Estimates for ideal, clean interfaces

- Mo3Ga(110) (Pm-3n)/ZrTe2(0001) (P-3m1) interface: surrogate r2SCAN+rVV10 work of separation 2 J/m²